Machine-learning estimates, not calculations

| Formula | Method | Remark | Work of separation [J m⁻²] |
|---|---|---|---|
| Rb₂TeCl₆(111) covered by ScB₂(0001) | ML-predicted r2SCAN+rVV10 | this method failed a lab check: work of separation | 2.7 |
| YNiSb(110) covered by YbSi₂(101̄1) | ML-predicted r2SCAN+rVV10 | this method failed a lab check: work of separation | 1.8 |
| Bi₄Si₃O₁₂(110) covered by Tm₂O₃(110) | ML-predicted r2SCAN+rVV10 | - | 1.4 |
| CoSi(111) covered by CoGe₂(110) | ML-predicted r2SCAN+rVV10 | - | 3.5 |
| CaTi₂O₄(001) covered by Nb₂B₃(111) | ML-predicted r2SCAN+rVV10 | - | 2.1 |
| SrHBr(001) covered by BaMoO₃(110) | ML-predicted r2SCAN+rVV10 | this method failed a lab check: work of separation | 0.8 |
| V₃S(100) covered by PtSn₂(110) | ML-predicted r2SCAN+rVV10 | - | 2.3 |
| CaMg₂Sb₂(0001) covered by rhombohedral InSe(0001) | ML-predicted r2SCAN+rVV10 | - | 0.3 |
| LiPd(0001) covered by LaZn(111) | ML-predicted r2SCAN+rVV10 | - | 2.8 |
| MgAg(111) covered by Ta(100) | ML-predicted r2SCAN+rVV10 | - | 3 |
| SrNiF₆(112̄0) covered by RuO₂(100) | ML-predicted r2SCAN+rVV10 | this method failed a lab check: work of separation | 0.9 |
| tetragonal ZrO₂(100) covered by TiIr₃(100) | ML-predicted r2SCAN+rVV10 | this method failed a lab check: work of separation | 2.2 |
| CaPdF₆(101̄1) covered by hexagonal Co(0001) | ML-predicted r2SCAN+rVV10 | this method failed a lab check: work of separation | 2.5 |
| Cd(101̄0) covered by HfMo₂(111) | ML-predicted r2SCAN+rVV10 | - | 3.3 |
| Im-3m Na(110) on P41212 SiO2(100) | ML-predicted r2SCAN+rVV10 | this method failed a lab check: work of separation | 2.7 |
| Ca₂PI(101̄4) covered by TaRuSb(110) | ML-predicted r2SCAN+rVV10 | - | 1.1 |
| TiSb₂(112) covered by Al(111) | ML-predicted r2SCAN+rVV10 | - | 1.6 |
| BaZrO₃(110) covered by ZrTe(101̄1) | ML-predicted r2SCAN+rVV10 | this method failed a lab check: work of separation | 1.6 |
| YAg(110) covered by TiB₂(0001) | ML-predicted r2SCAN+rVV10 | - | 3.7 |
| Fm-3m Al(111) on Fm-3m SrF2(111) | ML-predicted r2SCAN+rVV10 | this method failed a lab check: work of separation | 0.5 |
| Immm Ti3B4(001) on I41/amd ScVO4(100) | ML-predicted r2SCAN+rVV10 | this method failed a lab check: work of separation | 2.2 |
| Pnma Co2Si(101) on P63/mmc LaSeF(10-12) | ML-predicted r2SCAN+rVV10 | this method failed a lab check: work of separation | 1.8 |
| Y₄C₅(010) covered by Mo₅Si₃(110) | ML-predicted r2SCAN+rVV10 | - | 3.6 |
| Co₂MnSi(111) covered by NbAs₂(201̄) | ML-predicted r2SCAN+rVV10 | - | 3.1 |